{"compound": "La₂Zr₂O₇(110) covered by TiN(100)", "method": "ML-r2SCAN+rVV10 with HSE06 band edges", "remark": "this method failed a lab check", "Φ_Bn [eV]": 1.26}
{"compound": "stannite CZTS", "system": "antisite zinc on the copper sublattice (Zn_Cu)", "method": "ML-r2SCAN with HSE06 band edges", "remark": "further charges may be stable", "transition level ε(+/0) measured from the VBM [eV]": 1.12}
{"compound": "InGaAs₂(100) [zincblende (110)] on a FeP₂(101) substrate", "method": "ML-r2SCAN+rVV10 with HSE06 band edges", "ΔE_v (film relative to the substrate) [eV]": 0.24}
{"compound": "AlAsSb (Sb content 12.5%)/InAlP (In content 6.25%) heterojunction, pseudomorphic on InP(001)", "method": "ML-HSE06 + SOC", "remark": "this method failed a lab check", "ΔE_c (second layer relative to the first layer) [eV]": -0.34}
{"compound": "NaTiNbFe₃Te₇", "space_group": "#10", "method": "ML-r²SCAN", "shear modulus μ [GPa]": 16.1}
{"compound": "a-As₁₄Sb₈Se₁₀Si₇Te₆₁", "method": "ML-r2SCAN+D3", "remark": "a learned potential made the glass", "energy of formation per atom [eV atom⁻¹]": 0.04}
{"compound": "CdGaAlSnP₄ (101) surface", "space_group": "#82", "method": "ML-r²SCAN", "ionization energy [eV]": 5.41}
{"compound": "NaLiSc₅O₆(OH)₆·5H₂O", "space_group": "#2", "method": "ML-HSE06", "estimated band-gap energy [eV]": 4.82}
{"compound": "NaPd(SO4)2", "space_group": "C2/m", "system": "neutral O vacancy, O-rich", "method": "ML-r²SCAN", "ΔE_f [eV]": 1.69}
{"compound": "V₃Fe₉Si₈B₄", "space_group": "#107", "method": "ML-r²SCAN", "compression modulus [GPa]": 229}
{"compound": "cadmium cobalt sulfide CdCoS₂", "space_group": "#115", "system": "Cd_Co + Co_Cd antisite pair, charge: 0", "method": "ML-r2SCAN+rVV10", "energy required to interchange two atoms on nearby lattice sites [eV]": 0.10}
{"compound": "Mg₂La/4H-SiC(0001̄)", "method": "ML-r²SCAN", "γ_int [J/m²]": 1.12}